Properties predicted by machine learning for real and hypothetical materials (not calculations)

formula & symmetry & case & theory & remark & result \\
\hline
In₀.₁₈₇₅Ga₀.₈₁₂₅Sb/Hg₀.₃₁₂₅Cd₀.₆₈₇₅S₀.₃₇₅Se₀.₆₂₅ heterojunction, strained to GaSb (001) & - & - & ML-HSE06 + spin-orbit coupling & this method failed a lab check & conduction-band edge of Hg₀.₃₁₂₅Cd₀.₆₈₇₅S₀.₃₇₅Se₀.₆₂₅ above that of In₀.₁₈₇₅Ga₀.₈₁₂₅Sb -0.75 eV \\
bilayer of ZrNI & - & - & ML-r2SCAN+rVV10 & this method failed a lab check & separation energy per unit area 0.261 J/m2 \\
NbGaSr₂O₆ & I4/m & In_{Nb} & ML-r2SCAN with HSE06 band edges & further charges may be stable & (0/−) acceptor level above the valence band 0.88 eV \\
largely disordered Ti3Ta on amorphous HfSiO4 & - & - & ML-r2SCAN & a learned potential made the glass; this method failed a lab check & metal gate effective work function 3.94 eV \\
Bi2O3 & P-3m1 & (0001) surface & an ML model of the study of adsorption in HSE06 (starting from r2SCAN's structures) & - & energy of fluorine adsorption with the Heyd–Scuseria–Ernzerhof (HSE06) functional 1.44 eV \\
amorphous Si70Ta25Y5 oxide & - & - & ML-r2SCAN & a learned potential made the glass & ΔEf -2.96 eV atom⁻¹ \\
Ba2ZnF7 & C2/c & - & ML-r2SCAN & - & estimated energy band gap 0.17 eV \\
orthorhombic MoO₃ (100) deposited on tetragonal CuGaSe₂ (110) & - & - & ML-r2SCAN+rVV10 with HSE06 band edges & - & valence-band edge of MoO₃ above that of CuGaSe₂ -2.60 eV \\
Si₁₅O₈C₁₄(100) surface & Cmc2₁ & - & ML-r2SCAN & - & surface formation energy 1.63 J/m2 \\
Cu2O3 & R-3c & (10-14) surface & ML-r2SCAN+U & - & E_vac − E_VBM 6.67 eV \\
Mn solute in Ta at 650 K & - & - & ML-r2SCAN & - & segregation free energy at grain boundaries (ΔF_seg) -0.70 eV \\
Zn₂Ni₉Fe & Cmc2₁ & - & ML-PBEsol & - & electrical resistivity at 300 K 6.7 micro-ohm cm \\
amorphous S81Zn12In7 oxide & - & - & ML-r2SCAN+rVV10 & a learned potential made the glass & energy of formation -1.76 eV atom⁻¹ \\
amorphous Ta91La9 oxide & - & - & ML-r2SCAN & a learned potential made the glass & ε(0) 19.4 \\
Ag23CdCAs7S32 & P1 & - & ML-G0W0 with spin-orbit coupling & - & estimated energy band gap 1.48 eV \\
1L-arsenene contacted by Pt₃Sn (111) & - & - & ML-r2SCAN+rVV10 & - & rigid work of separation 1.51 J/m2 \\
amorphous Mg1Si0.61La0.26 on monolayer WSe2 & - & - & ML-r2SCAN with hybrid band edges & a learned potential made the glass; this method failed a lab check & conduction-band edge of Mg₁Si₀.₆₁La₀.₂₆ above that of WSe₂ 1.40 eV \\
NbK₃Te₄(201) surface & Pnma & from the bulk band edges & ML-r2SCAN+rVV10 & - & E_vac − E_VBM 4.47 eV \\
Ir₃Cr₄Y₃O₁₉ & C2 & - & ML-r2SCAN+U & - & direction-averaged coefficient of linear thermal expansion (CLTE) at 300 K 6.1 10⁻⁶/K \\
Zn₂Fe₅Y₆ & Cmcm & - & ML-PBEsol & - & estimated energy band gap 0.00 eV \\
amorphous CoZr (atomic ratio Co:Zr = 72:28) & - & - & ML-r2SCAN & a learned potential made the glass; the modulus is about 15% above a fully relaxed glass's & modulus of elasticity in tension 125 GPa \\
orthorhombic Ru₄Si₃ (001) grown on cubic MgO (100), coincidence cell 2 & - & - & ML-r2SCAN+rVV10 & this method failed a lab check & work of separation per unit area 0.91 J/m2 \\
Zr₃ScN₅ & Pnma & Nᵢ & ML-HSE06 & further charges may be stable & (0/−) acceptor level above the valence band 0.94 eV \\
Cu & - & P in dilute solid solution & ML-r2SCAN & - & impurity solution energy relative to its pure element 0.19 eV \\